Within ML-r2SCAN+rVV10, a (31$\bar{2}$)-oriented surface of Sb$_{3}$Te$_{2}$Se$_{2}$ [C2/m] is found to have a surface energy per unit area of 0.23 J/m2.

Within ML-HSEsol, SrCoF$_{6}$ [R$\bar{3}$] is found to have a predicted bandgap of 3.72 eV.

The Co_B + B_Co antisite pair in La$_{3}$Co$_{7}$B$_{2}$ [C2/m] (charge: 0) was studied in ML-DFT (r2SCAN), where its total energy change on exchanging the positions of two nearby atoms equals 0.88 eV.

Within ML-r2SCAN+rVV10 with HSE06 band edges, orthorhombic Al$_{4}$CO$_{4}$ (010) on hexagonal Si$_{3}$N$_{4}$ (10$\bar{1}$0), fit 2 is found to have an E$_{v}$(Al$_{4}$CO$_{4}$) - E$_{v}$(Si$_{3}$N$_{4}$) of -0.79 eV.

Bi2ZnRhO6 [R-3] was studied in ML-DFT (r2SCAN), where its incompressibility equals 147 GPa.

EuSi2 on Si(001), with segregated Cl was studied in ML-r2SCAN with HSE06 band edges (remark: this method failed a lab check), where its Schottky barrier to the conduction band equals 0.61 eV.

Within ML-DFT (r2SCAN), the (103) surface of Cd2Mn2OSe2F2 [I4/mmm] (from the bulk band edges) is found to have an ionization energy of 4.55 eV.

a GaN channel with an a-La$_{0.9}$Si$_{0.1}$O$_{1.33}$N$_{0.15}$ dielectric was studied in ML-r2SCAN with hybrid band edges (remark: a learned potential made the glass; this method failed a lab check), where its E$_{c}$(La$_{0.9}$Si$_{0.1}$O$_{1.33}$N$_{0.15}$) - E$_{c}$(GaN) equals 1.54 eV.

Within ML-r2SCAN+rVV10, amorphous Sn76Mg16In8 oxide (remark: a learned potential made the glass) is found to have a Young's modulus of 128 GPa.

C$_{19}$H$_{13}$N [C2/c] was studied in ML-DFT (r2SCAN), where its average linear thermal expansion coefficient at 300 K equals 22.6 ×10⁻⁶ K⁻¹.

Within ML-DFT (r2SCAN), a (10$\bar{1}$1)-oriented surface of CrSi$_{2}$P$_{4}$ [R3m] is found to have an ionization energy of 5.25 eV.

Ti$_{12}$VPd$_{4}$Ru$_{14}$O$_{7}$ [P4mm] was studied in ML-DFT-PBEsol, where its modulus of elasticity in shear equals 114 GPa.

Within an ML model of the study of adsorption in HSE06 (starting from r2SCAN+rVV10's structures), a (10$\bar{1}$)-oriented surface of YP$_{3}$O$_{9}$ [P2$_{1}$/m] is found to have a ΔE_H* (HSE06) of 1.39 eV.

K7Li14Ga7Fe2O24 [P-1] was studied in ML-hybrid DFT (HSE06), where its high-frequency relative permittivity equals 2.88.

Within ML-r2SCAN with hybrid band edges, amorphous CdO on 4H-SiC (remark: a learned potential made the glass; this method failed a lab check) is found to have an E$_{c}$(CdO) - E$_{c}$(4H-SiC) of -1.85 eV.

The point defect $\mathrm{V_{O}}$ in LaHfNbO$_{5}$ [P2$_{1}$] was studied in an ML model of the study of a defect (r2SCAN, against HSE06's band edges) (remark: further charges may be stable), where its defect formation energy E$_{f}$ (E$_{F}$ at midgap, most favorable chemical potentials) equals 1.56 eV.